Estimates, from a fitted model

Columns: ML-estimated band gap energy [eV]; ML-estimated modulus of compression [gigapascals]
K₂Hf₃Cu₂P₂O₁₄ = 2.99 83
CaICl [Pnma] = 6.27 17.6
K0.4Rb0.4Fe1.6SeS = 0.86 25.9
Na₃CaB₅O₁₀ = 4.46 48.9
Dy₃GaSe₆ [Cmc2₁] = 2.05 63
NaIn₀.₈₃Fe₀.₁₇O₂ = 2.80 111
Sr₁.₇₂₄H₂.₄₄₇Br₀.₉₅I₀.₀₅ = 3.35 34.3
Al₁.₆As₀.₄Se₀.₁₅ = 1.33 68
Lu₀.₁₃Nd₀.₈₇PO₄ = 7.65 134
WSe₀.₁S₁.₉ = 2.03 58
BaYLuS₄ [P2₁/m] = 2.75 64
Eu₂Si₅CdGeN₁₀ = 2.88 161
CrSiO₃ [R3̄] = 2.93 137
Gd0.6Pr3.4TiSe4O4 = 0.49 80
Na3MnH12S2O17 = 2.75 27.2
K₃Ca₂O₄ [Cmcm] = 4.06 53
Ba₂NiCr₂O₆ = 2.18 118
Li₀.₄Ag₀.₆GaSe₂ = 2.14 48.7
MnSi0.7C0.3N2 = 3.48 136
Ba₃Gd₂Cd₅O₁₁ = 2.91 106
Ta₀.₁₉Zr₀.₅N₀.₅S₁.₈₁ [P2₁/c] = 1.60 37.2
Hg₂Pd₄O₉F₂ = 1.56 118
Rb₀.₁₅Cs₀.₈₅YbZnS₃ = 2.66 32.6
BaGa₁.₈Al₀.₂SnSe₆ = 2.15 33.9
SrAl₄Se₇ [Pc] = 3.47 35.8
As₄Ag₂O₁₁ = 2.82 115
ZrSe0.6S1.4 = 1.51 38.0
KNbN₂ = 2.34 68
Ni₀.₉₅Lu₀.₀₅Se₂ = 0.32 81
Yb₂Tl₄SO₄ = 2.05 49.0
Sn0.2Mg0.8Te = 1.47 36.5
Mn₂SiS₀.₂₄O₃.₇₆ = 4.72 120